# Learned estimates of DFT results for known or invented materials

When CuZn2MnS4 (I-42m) is calculated with ML-r²SCAN, the unscreened intraband plasma energy is 2.42 eV. We ran ML-r²SCAN on MnFe2CuP (P4/mmm) and found that its unscreened intraband plasma energy is 3.57 eV. When Ni3Mg2 (P6_3/mmc) is calculated with ML-r²SCAN, the unscreened intraband plasma energy is 3.52 eV. We ran ML-r²SCAN on Sb6InS4 (Cmcm) and found that its unscreened intraband plasma energy is 2.50 eV. We ran ML-r²SCAN on EuMo2As2 (I4/mmm) and found that its unscreened intraband plasma energy is 3.32 eV. When Ba2PrPtO6 (Fm-3m) is calculated with ML-r²SCAN, the unscreened intraband plasma energy is 1.64 eV. When ordered Hf1.5Zr1.5Sn (R32) is calculated with ML-r²SCAN, the unscreened intraband plasma energy is 3.54 eV. When Ni8Mg (I4/mmm) is calculated with ML-r²SCAN, the unscreened intraband plasma energy is 5.55 eV. When Ni2OGe (Pmma) is calculated with ML-r²SCAN, the unscreened intraband plasma energy is 3.56 eV. When Y2CoPtAl4 (Amm2) is calculated with ML-r²SCAN, the unscreened intraband plasma energy is 3.69 eV. When CaGeVIr2 (I-4m2) is calculated with ML-r²SCAN, the unscreened intraband plasma energy is 2.94 eV. We ran ML-r²SCAN on TaW6 (I4/mmm) and found that its unscreened intraband plasma energy is 6.37 eV. We ran ML-r²SCAN on Ti6VAl5 (P2/m) and found that its unscreened intraband plasma energy is 1.88 eV. When YMg2PtSn (I4mm) is calculated with ML-r²SCAN, the unscreened intraband plasma energy is 4.79 eV. We ran ML-r²SCAN on Ru5TiAl6 (Immm) and found that its unscreened intraband plasma energy is 3.60 eV. We ran ML-r²SCAN on Sr2Pt3Ga (P6_3/mmc) and found that its unscreened intraband plasma energy is 3.77 eV. When Co6Mg2CN (P4/mmm) is calculated with ML-r²SCAN, the unscreened intraband plasma energy is 2.61 eV. When Ru3As2 (P2_1/c) is calculated with ML-r²SCAN, the unscreened intraband plasma energy is 2.49 eV. When HgTiVIr2 (I-4m2) is calculated with ML-r²SCAN, the unscreened intraband plasma energy is 3.09 eV. We ran ML-r²SCAN on Sr5La6In2NO4 (C2) and found that its unscreened intraband plasma energy is 1.70 eV. We ran ML-r²SCAN on Cu8Pt2Ge (Immm) and found that its unscreened intraband plasma energy is 5.68 eV. We ran ML-r²SCAN on SmAu2Sn (Fm-3m) and found that its unscreened intraband plasma energy is 6.22 eV. When HfCo4Ir (F-43m) is calculated with ML-r²SCAN, the unscreened intraband plasma energy is 3.17 eV. We ran ML-r²SCAN on Y2Ru2Ga2C (F-43m) and found that its unscreened intraband plasma energy is 2.72 eV.